Estimated by a model fitted to DFT

wurtzite gallium nitride, defect pair of a Ca-on-Ga substitution and a Ti-on-Ga substitution by ML-HSE06 -> binding energy (positive if they attract) (Ca_Ga(0) + Ti_Ga(+1) → Ca_Ga–Ti_Ga(+1)) 0.37 eV
θ-alumina, defect pair of a C-on-Al substitution and interstitial Ni by estimated HSE06 (remark: shallow levels aren't counted) -> transition level above valence band (-2/-3) 6.31 eV
zincblende gallium arsenide (F-43m, cubic), defect pair of a native Ga interstitial and interstitial Li by ML-predicted HSE06 -> binding energy (positive if they attract) (Fermi level at the valence band's top) -0.83 eV
hexagonal lanthanum oxide (P-3m1, trigonal), defect pair of a P-on-O substitution and a Si-on-La substitution by ML-predicted HSE06 -> binding energy (positive if they attract) (between neutral defects) 3.49 eV
cubic Sc2O3 (Ia-3), Zn on Sc's site next to interstitial Ni by ML-predicted HSE06 (remark: shallow levels aren't counted) -> transition level above valence band (+1/0) 2.61 eV
polar orthorhombic hafnium oxide, vacancy-mediated Y diffusion on the Hf sublattice, charge state -5 by surrogate HSE06 -> migration barrier 2.9 eV
3C-silicon carbide, defect pair of an As-on-C substitution and a Si vacancy defect by ML-predicted HSE06 -> binding energy (positive if they attract) (As_C(+1) + v_Si(-1) → As_C–v_Si(0)) 3.09 eV
monoclinic zirconia (P21/c, monoclinic), defect pair of a F-on-O substitution and an In-on-Zr substitution by ML-HSE06 (remark: shallow levels aren't counted) -> transition level below conduction band (+1/0) 4.87 eV
zincite (zinc oxide), defect pair of an In-on-Zn substitution and interstitial Co by surrogate HSE06 -> binding energy (positive if they attract) (In_Zn(+1) + Co_i(+1) → In_Zn–Co_i(+2)) -0.61 eV
rocksalt magnesium oxide, migration of the Au interstitial, charge state +3 by ML-r2SCAN -> migration barrier 1.57 eV
HZO (HfZrO4) (Pc, monoclinic), defect pair of a La-on-Zr substitution and a Zr vacancy defect, ordered arrangement of the alloy atoms by ML-HSE06 (remark: shallow levels aren't counted) -> transition level below conduction band (0/-1) 4.49 eV
w-aluminum nitride, defect pair of a Fe-on-Al substitution and interstitial Be by ML-HSE06 -> binding energy (positive if they attract) (Fe_Al(-1) + Be_i(+2) → Fe_Al–Be_i(+1)) 2.12 eV
diamond cubic silicon (Fd-3m, cubic), defect pair of substitutional Sb and interstitial Cr by ML-HSE06 -> binding energy (positive if they attract) (Sb_Si(+1) + Cr_i(+1) → Sb_Si–Cr_i(+2)) -0.36 eV
zinc-blende InP (F-43m), Ag on In's site next to Ga on P's site by surrogate HSE06 -> binding energy (positive if they attract) (Ag_In(-2) + Ga_P(0) → Ag_In–Ga_P(-2)) 0.48 eV
diamond-cubic germanium, defect pair of substitutional Cr and substitutional Cr by ML-estimated HSE06 -> binding energy (positive if they attract) (Cr_Ge(0) + Cr_Ge(0) → Cr_Ge–Cr_Ge(0)) 0.18 eV
tetragonal strontium titanate, migration of the F interstitial, charge state -1 by estimated r2SCAN -> migration barrier 1.01 eV
IGZO (InGaZnO4) (P2/m, monoclinic), defect pair of a Hf-on-In substitution and a Hf-on-Zn substitution, ordered arrangement of the alloy atoms by ML-HSE06 -> binding energy (positive if they attract) (Hf_In(+1) + Hf_Zn(+2) → Hf_In–Hf_Zn(+3)) -0.29 eV
AlAs (F-43m), N migration by the vacancy mechanism, zinc-blende, on As's site, paired with a vacancy of As, charge -2 by ML-r2SCAN -> migration barrier 2.58 eV
2H-tungsten disulfide (P63/mmc, hexagonal), defect pair of a Ta-on-W substitution and a Ta-on-W substitution by ML-estimated HSE06 -> binding energy (positive if they attract) (Fermi level at the valence band's top) -0.63 eV
alpha-quartz silica (P3221, trigonal), defect pair of interstitial Cu and interstitial N by estimated HSE06 (remark: shallow levels aren't counted) -> transition level above valence band (+2/+1) 0.93 eV
beta-gallium oxide (C2/m, monoclinic), defect pair of a Cl-on-O substitution and a La-on-Ga substitution by ML-estimated HSE06 (remark: shallow levels aren't counted) -> transition level above valence band (+2/+1) 0.34 eV
zincblende gallium antimonide (F-43m, cubic), defect pair of interstitial Fe and interstitial Na by surrogate HSE06 -> binding energy (positive if they attract) (Fe_i(0) + Na_i(+1) → Fe_i–Na_i(+1)) 0.13 eV
rhombohedral perovskite lanthanum aluminate, defect pair of a Zn-on-La substitution and a Zn-on-La substitution by ML-estimated HSE06 (remark: shallow levels aren't counted) -> transition level above valence band (0/-2) 0.85 eV
zincblende SiGe, defect pair of a Cu-on-Ge substitution and interstitial C, ordered arrangement of the alloy atoms by estimated HSE06 -> binding energy (positive if they attract) (between neutral defects) 1.53 eV
anatase titanium dioxide (I41/amd, tetragonal), defect pair of an As-on-O substitution and a Mg-on-Ti substitution by ML-HSE06 -> binding energy (positive if they attract) (between neutral defects) 3.54 eV
α-quartz germanium dioxide (P3121, trigonal), defect pair of a Ca-on-Ge substitution and interstitial Na by estimated HSE06 -> binding energy (positive if they attract) (Fermi level at the host's own trapped hole's level) -0.62 eV
cubic yttrium oxide (Ia-3, cubic), defect pair of a B-on-Y substitution and a native O interstitial by ML-estimated HSE06 (remark: shallow levels aren't counted) -> transition level above valence band (+2/+1) 0.96 eV
3C-gallium phosphide, defect pair of a Be-on-Ga substitution and a Mg-on-Ga substitution by ML-HSE06 -> binding energy (positive if they attract) (between neutral defects) -0.32 eV
CaF2 (Fm-3m), interstitial Cr next to interstitial Cu by surrogate HSE06 (remark: shallow levels aren't counted) -> transition level above valence band (+3/+2) 3.75 eV
TaC (Fm-3m), Mo migration by the vacancy mechanism, rock-salt, on Ta's site, paired with a vacancy of Ta by surrogate r2SCAN -> migration barrier 4.97 eV
wurtzite beryllium oxide (P63mc, hexagonal), defect pair of a Fe-on-Be substitution and a S-on-O substitution by ML-estimated HSE06 (remark: shallow levels aren't counted) -> transition level above valence band (+1/0) 3.65 eV
HfSiO4 (I41/amd), Cd on Hf's site next to Sr on Hf's site by surrogate HSE06 -> binding energy (positive if they attract) (Cd_Hf(-2) + Sr_Hf(-2) → Cd_Hf–Sr_Hf(-4)) -1.2 eV